Predictions of a model fitted to DFT for possibly hypothetical materials (not first-principles results):

rhombohedral MgO6SnY2 [R-3, rhombohedral] | ML-r²SCAN shifted to the HSE06 gap | optical anisotropy Δn in the long-wavelength limit 0.066
orthorhombic Li2PuSe3 [Cmmm, orthorhombic] | ML-r²SCAN shifted to the HSE06 gap | optical anisotropy Δn in the long-wavelength limit 0.46